# Values estimated by a neural network (not simulated directly)

We ran ML-r2SCAN+rVV10 on Ga17As14Se69 glass (at.%) (remark: a learned potential made the glass) and found that its ΔEf is -0.23 eV per atom.

We ran ML-r2SCAN+rVV10 on the tetragonal LaOF(101)/hexagonal SrCuAs(0001) interface (remark: this method failed a lab check) and found that its separation work is 0.62 J/m^2.

When the a-Pr0.9Ba0.1O1.45–4H-SiC interface is calculated with ML-r2SCAN with hybrid band edges (remark: a learned potential made the glass; this method failed a lab check; 4f levels left out), the conduction band offset (insulator relative to the semiconductor) is -0.29 eV.

We ran ML-r2SCAN+rVV10 on amorphous Sn53Mg47 oxide (remark: a learned potential made the glass) and found that its Young's modulus E is 131 GPa.

When β-zirconium oxide phosphate is calculated with ML-DFT-r2SCAN, the static relative permittivity is 10.5.

When the Ca7N9 (10-10) surface (space group P321) is calculated with ML-DFT-r2SCAN, the surface formation energy is 0.86 J/m^2.

When P0.72Sr0.28O1.15N0.62 glass is calculated with ML-r2SCAN+rVV10 (remark: a learned potential made the glass), the Young's modulus E is 71 GPa.

We ran ML-DFT-r2SCAN on a single zinc impurity atom in Zr (zirconium) (space group P63/mmc) and found that its enthalpy of solution from the pure element is -0.14 eV.

When HZr2O2Sr (space group P-3m1) is calculated with ML-DFT-r2SCAN, the predicted band-gap energy is 0.00 eV.

We ran ML-DFT-r2SCAN on non-crystalline W66Co30Pd4 (at.%) (remark: a learned potential made the glass) and found that its ρ is 16.36 g cm⁻³.

We ran ML-PBEsol+U on MnB2O4 (space group Pbcn) and found that its static relative permittivity is 7.9.

We ran ML-r2SCAN+rVV10 on bilayer Nb2CuAs4 (remark: this method failed a lab check) and found that its interfacial work of separation is 0.447 J/m^2.

When BiMn2Te (space group P-62m) is calculated with ML-DFT-r2SCAN, the G is 18.5 GPa.

We ran ML-DFT-r2SCAN on a film of W3Bi on a-ZrO2 (remark: a learned potential made the glass) and found that its unrelaxed work of separation is 0.37 J/m^2.

When InScGa4Ir2 (space group Amm2) is calculated with ML-DFT-r2SCAN, the ħω_p is 4.50 eV.

We ran ML-r2SCAN+rVV10 with HSE06 band edges on monolayer α-In2Se3 (tetrahedral In down) contacted by TiC(100) (remark: this method failed a lab check) and found that its n-SBH is 0.55 eV.